Surrogate-model predictions

Q: What does ML-estimated HSE06 give for Ag on the Ga sublattice directly beside the Cd-on-Ga substitution in beta-Ga2O3 [C2/m]?
A: The binding energy (positive if they attract) (between neutral defects) is 0.47 eV.

Q: What does ML-HSE06 give for a complex of substitutional P on the Ga sublattice and a F interstitial in wurtzite GaN [P63mc] (remark: shallow levels aren't counted)?
A: The thermodynamic +1/-1 level above the valence band is 3.17 eV.

Task: estimate the ML-predicted HSE06 result for the Ge_Ti-Mn_Ti pair in anatase TiO2 [I41/amd].
Answer: charge-conserving binding energy for Ge_Ti(0) + Mn_Ti(0) → Ge_Ti–Mn_Ti(0) 0.04 eV

Q: What does ML-predicted HSE06 give for Mn in place of one Ca atom next to a Na_Ca substitution in CaF2 [Fm-3m]?
A: The charge-conserving binding energy for Mn_Ca(+2) + Na_Ca(0) → Mn_Ca–Na_Ca(+2) is 0.38 eV.

Task: estimate the estimated HSE06 result for Ta on W's site next to interstitial F in bulk 2H-WSe2.
Answer: binding energy at E_F = the conduction band's bottom -0.32 eV

Q: What does ML-predicted r2SCAN give for the -4 state of Mn_Ga + V_Ga complex in GaAs (zinc-blende)?
A: The diffusion barrier is 1.98 eV.

Task: estimate the surrogate HSE06 result for Te in place of one O atom beside Si at an Al site in α-Al2O3 [R-3c] (remark: shallow levels aren't counted).
Answer: (+2/+1) level measured from the valence band maximum 1.53 eV

Task: estimate the ML-HSE06 result for Ca on Zr's site next to Hf on Zr's site in monoclinic ZrO2 (remark: shallow levels aren't counted).
Answer: transition level for 0/-2 relative to the VBM 1.26 eV

Task: estimate the ML-HSE06 result for a vacancy left by a missing O atom and an interstitial Cu atom on neighbouring sites in alpha-quartz SiO2.
Answer: binding energy associated with v_O(+2) + Cu_i(+1) → v_O–Cu_i(+3) -1.45 eV

Q: What does ML-predicted HSE06 give for Te substituting for N adjacent to a single P atom replacing Si in β-Si3N4?
A: The binding energy of the complex formed via P_Si(-1) + Te_N(0) → P_Si–Te_N(-1) is 3 eV.

Task: estimate the estimated HSE06 result for C on Ge's site next to interstitial Mn in germanium.
Answer: pair binding energy at total charge +2 0.12 eV

Task: estimate the surrogate HSE06 result for a complex of Ga replacing a Mg atom and interstitial Li in periclase (MgO) (remark: shallow levels aren't counted).
Answer: +2/0 thermodynamic level below the CBM 1.43 eV